Please note that all values here are machine-learned estimates of the indicated method's results, not actual calculations or measurements. Some random noise has been added.

The ML-estimated HSE06 result for the interstitial detachment energy (cost of moving the added interstitial far from the cluster, all species neutral) of the complex formed when an extra Sc atom between lattice sites joins a monovacancy with two Te substituted in its first shell in silicon is 2.1 eV.
The entry for silicon containing an extra Ta atom between lattice sites attached to the Mg3V complex records the ML-estimated HSE06 trapping energy (energy released when the neutral cluster binds one more neutral interstitial) as 2.8 eV.
Entry for the Nb interstitial attached to the SiV complex in germanium (remark: all defects neutral): ML-estimated HSE06 incremental interstitial binding energy = 3.13 eV.
Next is the first-neighbour pair formed by the Be_Si substitutional defect and the Sb-on-Si substitution in silicon (remark: all defects neutral), where ML-estimated HSE06 puts the defect-pair binding energy at about 2.2 eV.
At the ML-estimated HSE06 level, the incremental interstitial binding energy for the complex formed when an extra Al atom between lattice sites joins the vacancy-centred Be4V cluster in germanium (remark: all defects neutral) is 3.18 eV.
Here the binding energy (cost of moving the two defects far apart, all species neutral) for the 1NN complex of substitutional Sb on the Ge site with an interstitial N atom in SiGe, ordered as zinc blende (the real alloy is random) is given by ML-estimated HSE06 as 0.82 eV.
As for the 1NN complex of an interstitial Al atom with Zn at an interstitial site in SiGe, ordered as zinc blende (the real alloy is random), the pair dissociation energy (energy needed to split the neutral pair into isolated neutral defects) with ML-estimated HSE06 comes out at about 0.98 eV.
[ML-estimated HSE06] The pair binding energy (energy of the isolated neutral defects minus that of the neutral pair) for Al at an interstitial site immediately neighbouring interstitial Hf in Ge (Fd-3m) is 1.53 eV.
Using ML-estimated HSE06, we find that the total vacancy-dopant binding energy for a monovacancy with one Mg and two Ga substituted in its first shell in Ge (remark: all defects neutral) is 2.8 eV.
The ML-estimated HSE06 trapping energy (energy released when the neutral cluster binds one more neutral interstitial) for silicon containing the Cl interstitial attached to the vacancy-dopant cluster Sb4V is 0.6 eV.
The defect-defect binding energy that ML-estimated HSE06 assigns to substitutional Fe on the Si site in the first coordination shell of a vacancy left by a missing Ge atom in SiGe, ordered as zinc blende (the real alloy is random) (remark: all defects neutral) is 2.2 eV.
Checked the ML-estimated HSE06 attachment energy (one extra neutral interstitial joining a neutral cluster, positive if bound) for the defect in silicon made by adding one vanadium atom in an interstitial position to a complex of one vacancy and three Sb on adjoining lattice sites and got 1.7 eV.
Within the ML-estimated HSE06 approximation, the total complex binding energy (summed formation energies of the neutral constituents minus that of the neutral cluster) for a vacancy decorated with one Zn and two N on adjacent substitutional sites in Si takes the value 6.3 eV.
When the 1NN complex of substitutional S on the Si site with substitutional Cl on the Si site in silicon is treated with ML-estimated HSE06, the neutral binding energy (referenced to the two isolated neutral defects, positive if pairing is favoured) is about 2.7 eV.
Within the ML-estimated HSE06 approximation, the neutral binding energy (referenced to the two isolated neutral defects, positive if pairing is favoured) for silicon with the Cl_i defect sitting right next to the Na-on-Si substitution takes the value 3.01 eV.
According to ML-estimated HSE06, the pair stabilization energy (energy saved by combining two neutral defects into a neutral complex) for Na on the Ge sublattice in the first coordination shell of the Hf_Ge substitutional defect in Ge equals 2.35 eV.
